crystal & symmetry & functional & remark & top zone-centre optical mode [cm⁻¹] \\
\hline
platinum monoboride & P6$_3$/mmc, No. 194 & ML-r2SCAN meta-GGA & without LO-TO splitting & 652 \\
Sc$_3$AsSe$_3$ & Pnma, No. 62 & ML-r2SCAN meta-GGA & without LO-TO splitting & 300 \\
Ca$_5$P$_4$O$_{15}$ & P$\bar{3}$c1, No. 165 & ML-r2SCAN meta-GGA & without LO-TO splitting & 1165 \\
Cu$_3$Si$_2$ & R$\bar{3}$m, No. 166 & ML-r2SCAN meta-GGA & without LO-TO splitting & 366 \\
Ti4Sr2O & P42/n & ML-r2SCAN meta-GGA & without LO-TO splitting & 427 \\
BaMg$_3$Ge$_4$O$_{12}$ & Pna2$_1$, No. 33 & ML-r2SCANh & without LO-TO splitting & 901 \\
Ca$_6$Co(CN$_2$)$_2$N$_3$ & Pbcn, No. 60 & ML-r2SCANh & without LO-TO splitting & 2099 \\
RbSeF$_6$ & R$\bar{3}$m, No. 166 & ML-r2SCAN+U & without LO-TO splitting & 590 \\
MnSnSb$_2$O$_8$ & Cmmm, No. 65 & ML-r2SCAN+U & without LO-TO splitting & 760 \\
Mg$_4$B$_6$O$_{12}$S & I$\bar{4}$3m, No. 217 & ML-r2SCAN meta-GGA & without LO-TO splitting & 1088 \\
MgAg2O4 & I41/amd & ML-r2SCAN+U & without LO-TO splitting & 630 \\
NiCu2O3 & Pmmn & ML-r2SCAN+U+rVV10 & without LO-TO splitting & 578 \\
LaSe$_3$O$_9$ & P31m, No. 157 & ML-r2SCAN meta-GGA & without LO-TO splitting & 916 \\
Ta$_3$TiRu$_9$Pt$_3$ & P4/nmm, No. 129 & ML-r2SCAN meta-GGA & without LO-TO splitting & 265 \\
Cs$_3$Sc$_8$Zr$_4$O$_8$N$_8$ & P321, No. 150 & ML-r2SCAN meta-GGA & without LO-TO splitting & 692 \\
FePa$_3$S$_6$ & P$\bar{3}$1c, No. 163 & ML-r2SCAN meta-GGA & without LO-TO splitting & 317 \\
Sr2FeSbO6 & P21212 & ML-r2SCAN+U & without LO-TO splitting & 775 \\
Nb$_3$Ni$_{10}$B$_3$Mo$_4$O$_{37}$ & Pnma, No. 62 & ML-r2SCAN+U & without LO-TO splitting & 1279 \\
holmium(III) telluride & C2/m, No. 12 & ML-r2SCAN meta-GGA & without LO-TO splitting & 162 \\
Ca2GaGeP & Pc & ML-r2SCAN+rVV10 & without LO-TO splitting & 351 \\
MgLaTiTaO4N2 & P21 & ML-HSE06 hybrid DFT & without LO-TO splitting & 895 \\
Sc4Bi8As3Se2 & Imm2 & ML-r2SCAN meta-GGA & without LO-TO splitting & 240 \\
FrRh(SO4)2 & P-1 & ML-r2SCAN meta-GGA & without LO-TO splitting & 1243 \\
Ga$_2$MoO$_6$ & C2/c, No. 15 & ML-HSE06 hybrid DFT & without LO-TO splitting & 985 \\